Estimated by a model fitted to DFT

crystal	space group	system	theory	remark	result
monoclinic HfO2	P21/c	F on O's site next to La on Hf's site	estimated DFT-HSE06	-	pairing energy ((F(O)–La(Hf))× from F(O)• + La(Hf)′, > 0 is attractive) 0.56 eV
stannous oxide (SnO)	P4/nmm	Crᵢ migration, tetragonal, q = +3	estimated DFT-r2SCAN	-	migration barrier 1 eV
InGaZnO4	P2/m	Na on In's site next to Na on Zn's site, an ordered alloy	estimated DFT-HSE06	shallow levels aren't counted	(2-/3-) level relative to the valence band maximum 1.49 eV
α-gallium(III) nitride	-	defect pair of an In dopant on a Ga site and O at an interstitial site	ML-DFT-HSE06	shallow levels aren't counted	(1+/0) level relative to the valence band maximum 0.38 eV
cubic diamond (carbon)	-	defect pair of a substitutional B dopant and a substitutional F dopant	ML-predicted DFT-HSE06	-	pairing energy ((B(C)–F(C))•• from B(C)′ + F(C)•••, > 0 is attractive) 4.68 eV
scandium(III) oxide (Sc₂O₃)	Ia3̄	Sbᵢ migration, bixbyite, q = +1	estimated DFT-r2SCAN	-	migration barrier 1.34 eV
4H-carborundum	-	defect pair of an In dopant on a C site and O at an interstitial site	ML-estimated DFT-HSE06	shallow levels aren't counted	(0/1-) level relative to the valence band maximum 1.96 eV
elemental silicon-I	-	defect pair of Co at an interstitial site and H at an interstitial site	ML-DFT-HSE06	-	pairing energy ((Coᵢ–Hᵢ)× from Coᵢ• + Hᵢ′, > 0 is attractive) 1.27 eV
monoclinic ZrO2	P21/c	As on Zr's site next to F on O's site	ML-DFT-HSE06	shallow levels aren't counted	(2+/0) level relative to the valence band maximum 2.94 eV
beta-trisilicon tetranitride	P6₃/m	defect pair of a Be dopant on a Si site and a Ge dopant on a Si site	surrogate DFT-HSE06	-	pairing energy ((Be(Si)–Ge(Si))× from Be(Si)× + Ge(Si)×, > 0 is attractive) 0.15 eV
zircon-type hafnium orthosilicate	-	defect pair of a Zn dopant on a Si site and Be at an interstitial site	ML-predicted DFT-HSE06	-	pairing energy (E_F at the CBM, > 0 is attractive) -0.59 eV
α-quartz SiO2	P3221	Sn on Si's site next to a vacancy of Si	estimated DFT-HSE06	-	pairing energy ((Sn(Si)–Va(Si))• from Sn(Si)× + Va(Si)× + h⁺, > 0 is attractive) 2.55 eV
θ-aluminium oxide	C2/m	defect pair of a K dopant on an Al site and a Sr dopant on an Al site	estimated DFT-HSE06	-	pairing energy ((K(Al)–Sr(Al))′′ from K(Al)′ + Sr(Al)′, > 0 is attractive) 0.34 eV
hafnium zirconate (HfZrO₄)	Pc	defect pair of a N dopant on an O site and a vacant Hf site, chemically ordered alloy	ML-predicted DFT-HSE06	shallow levels aren't counted	(1+/0) level relative to the valence band maximum 2.29 eV
titania (TiO₂)	P4₂/mnm	Reᵢ migration, rutile, q = +3	estimated DFT-r2SCAN	-	migration barrier 2.03 eV
h-boron nitride	-	defect pair of a Hf dopant on a B site and a La dopant on a B site	estimated DFT-HSE06	-	pairing energy ((Hf(B)–La(B))× from Hf(B)× + La(B)×, > 0 is attractive) 1.07 eV
rhombohedral perovskite lanthanum aluminum oxide	-	defect pair of an In dopant on a La site and a W dopant on an Al site	estimated DFT-HSE06	-	pairing energy ((In(La)–W(Al))•• from In(La)× + W(Al)••, > 0 is attractive) 0.23 eV
wurtzite AlN	P63mc	Sn on Al's site next to interstitial C	estimated DFT-HSE06	-	pairing energy ((Sn(Al)–Cᵢ)•• from Sn(Al)• + Cᵢ•, > 0 is attractive) -0.47 eV
germanium-I	-	defect pair of a substitutional C dopant and a substitutional Zn dopant	ML-DFT-HSE06	-	pairing energy ((C(Ge)–Zn(Ge))′′ from C(Ge)× + Zn(Ge)′′, > 0 is attractive) 0.4 eV
CuAu-I ordered InGaAs₂	P4̄m2	defect pair of a Hf dopant on a Ga site and F at an interstitial site, chemically ordered alloy	ML-predicted DFT-HSE06	-	pairing energy ((Hf(Ga)–Fᵢ)× from Hf(Ga)• + Fᵢ′, > 0 is attractive) 0.66 eV
alpha-quartz GeO2	P3121	Ga on O's site next to Y on Ge's site	ML-DFT-HSE06	shallow levels aren't counted	(2+/0) level relative to the valence band maximum 3.03 eV
wurtzite beryllia	-	defect pair of a Ga dopant on a Be site and a Ta dopant on a Be site	surrogate DFT-HSE06	-	pairing energy ((Ga(Be)–Ta(Be))′′′ from Ga(Be)′ + Ta(Be)′′, > 0 is attractive) 0.65 eV
calcium difluoride (CaF₂)	Fm3̄m	Snᵢ migration, fluorite-type, q = 0	ML-estimated DFT-r2SCAN	-	migration barrier 0.85 eV
wurtzite ZnO	P63mc	As on Zn's site next to Cl on O's site	ML-DFT-HSE06	shallow levels aren't counted	(4+/2+) level relative to the valence band maximum 0.74 eV
ZnS	F-43m	Zr migration by the interstitial mechanism, zinc-blende, charge +3	surrogate DFT-HSE06	-	migration barrier 1.59 eV
zinc-blende gallium(III) phosphide	F4̄3m	defect pair of an O dopant on a P site and a Sc dopant on a Ga site	estimated DFT-HSE06	shallow levels aren't counted	(1+/0) level relative to the valence band maximum 1.32 eV
indium sesquioxide (In₂O₃)	Ia3̄	Teᵢ migration, bixbyite, q = +2	ML-predicted DFT-r2SCAN	-	migration barrier 1.3 eV
zinc-blende SiGe	F-43m	interstitial Co next to interstitial Ni, an ordered alloy	ML-DFT-HSE06	shallow levels aren't counted	(1+/0) level relative to the valence band maximum 0.95 eV
β-Ga2O3	C2/m	interstitial C next to interstitial Cl	ML-estimated DFT-HSE06	-	pairing energy ((Cᵢ–Clᵢ)× from Cᵢ× + Clᵢ×, > 0 is attractive) 0.92 eV
tungsten(IV) selenide (WSe₂)	P6₃/mmc	Bᵢ migration, bulk 2H, q = -1	estimated DFT-r2SCAN	-	migration barrier 1.33 eV
cubic yttrium(III) oxide	-	defect pair of a Se dopant on an O site and H at an interstitial site	surrogate DFT-HSE06	-	pairing energy ((Se(O)–Hᵢ)′ from Se(O)× + Hᵢ′, > 0 is attractive) 0.25 eV
ZB gallium(III) arsenide	-	defect pair of a P dopant on an As site and Cr at an interstitial site	ML-estimated DFT-HSE06	shallow levels aren't counted	(2+/1+) level's depth below the conduction band minimum 1.27 eV